Values estimated by a neural network for materials that may not exist (not simulated directly).

We ran ML-r²SCAN+rVV10 and r²SCAN on Ba₆PdS₅ (C2/m, no. 12) and found that its highest infrared-active longitudinal optical mode frequency is 243 cm⁻¹.
When K2U2SiO8F2 (I41/amd) is calculated with ML-r2SCAN meta-GGA, the highest infrared-active longitudinal optical mode frequency is 1071 cm⁻¹.
We ran ML-r²SCAN+U and HSE06 on MnY2S4O16 (P21/c) and found that its highest infrared-active longitudinal optical mode frequency is 1325 cm⁻¹.
When AgMo(SO4)2 (C2/m) is calculated with ML-r²SCAN+U and HSE06, the highest infrared-active longitudinal optical mode frequency is 1276 cm⁻¹.
When Ag2InAlTe4 (I-4) is calculated with ML-r²SCAN and r²SCAN+rVV10, the highest infrared-active longitudinal optical mode frequency is 310 cm⁻¹.
We ran ML-r²SCAN+U and HSE06 on TiFe2F6 (P-31m) and found that its highest infrared-active longitudinal optical mode frequency is 546 cm⁻¹.
When Hg2PbO2(SO4) (P-1) is calculated with ML-r2SCAN meta-GGA, the highest infrared-active longitudinal optical mode frequency is 1181 cm⁻¹.
We ran ML-r2SCAN meta-GGA on YInO3 (Pnma) and found that its highest infrared-active longitudinal optical mode frequency is 657 cm⁻¹.
When Ti₂Nb₇FeO₂₃ (P1̄, no. 2) is calculated with ML-r2SCAN meta-GGA, the highest infrared-active longitudinal optical mode frequency is 947 cm⁻¹.
We ran ML-r²SCAN+rVV10 and r²SCAN on Pt₃P₄ (Fdd2, no. 43) and found that its highest infrared-active longitudinal optical mode frequency is 465 cm⁻¹.
We ran ML-r²SCAN+U and HSE06 on NiYF6 (R-3) and found that its highest infrared-active longitudinal optical mode frequency is 636 cm⁻¹.
We ran ML-r²SCAN+rVV10 and r²SCAN on MgAs₂F₁₂ (C2, no. 5) and found that its highest infrared-active longitudinal optical mode frequency is 798 cm⁻¹.